# Predictions of a model fitted to DFT for known or invented materials (not calculations)

ML-r²SCAN+rVV10 run on GeK4Na4Sb4 (space group P-4, No. 81) finished: bulk-to-shear modulus ratio = 1.8
ML-r2SCAN meta-GGA run on AgMgNi4RhTiZn4 (space group C2/m, No. 12) finished: ε″(633 nm) = 24
ML-r²SCAN, against HSE06's band edges run on Al2S3 (space group R-3c), Zn on Al's site finished: energy separation between the deepest defect level and the nearest band edge = 0.6 eV
ML-r2SCAN meta-GGA run on In12Co5Ru2Rh5 intermetallic (space group P2/m, No. 10) finished: imaginary part of the interband dielectric function at 5 eV = 10